Machine-learning estimates, not calculations

| formula | space group | case | functional | result |
|---|---|---|---|---|
| ferroelectric orthorhombic HfO2 | - | As on the Hf site next to an interstitial Mn atom (As_Hf–Mn_i) | ML-HSE06 hybrid DFT | binding energy of the complex (n-type limit, EF = Ec, energy released on pairing) 0.31 eV |
| monoclinic ZrO2 | P21/c | Ca on the Zr site next to an O interstitial (Ca_Zr–O_i) | surrogate HSE06 hybrid DFT | binding energy of the complex (Ca_Zr (q = -2) + O_i (q = -2) ⇌ (Ca_Zr-O_i) (q = -4), energy released on pairing) -0.32 eV |
| α-Al2O3 | R-3c | S on the O site next to an interstitial H atom (S_O–H_i) | ML-HSE06 hybrid DFT | binding energy of the complex (neutral defects, energy released on pairing) 0.07 eV |